Q: What does an ML model of the study of a defect (r2SCAN, against HSE06's band edges, with one trapped carrier's self-interaction removed) give for N on Te's site in CaBe3Te4 (space group Pmn21) (remark: further charges may be stable)?
A: The formation energy of the defect with the Fermi level at mid-gap, under growth conditions that favour it is 1.7 eV.

Q: What does an ML model of the study of a defect (r2SCAN, against HSE06's band edges) give for a H interstitial (Hᵢ) in LiBeSnPN₄ (space group I-4, no. 82) (remark: further charges may be stable)?
A: The formation energy of the defect with the Fermi level at mid-gap, under growth conditions that favour it is 1.2 eV.